Rough figures, taken from calculations and perturbed at random

According to approximate hybrid DFT (HSE06), La on Hf's site next to Si on Hf's site in monoclinic HfO2 (space group P21/c) has a pair binding energy (energy cost of separating the pair) for Fermi level in the middle of the gap of 0.6 eV.

At the approximate hybrid DFT (HSE06) level, Ga on Al's site next to Sc on Al's site in wurtzite AlN (space group P63mc) shows a pair binding energy (energy cost of separating the pair) for neutral pair from neutral constituents of -0.2 eV.

At the approximate hybrid DFT (HSE06) level, B on Ga's site next to Cd on Ga's site in wurtzite GaN (space group P63mc) shows a pair binding energy (energy cost of separating the pair) for B_Ga^{+} + Cd_Ga^{0} → (B_Ga–Cd_Ga)^{+} of 0.43 eV.

According to approximate hybrid DFT (HSE06), the Ge-S pair (Ge_Si–S_Si) in diamond cubic Si has a trap depth Ec − Et (+/0) of -0.09 eV.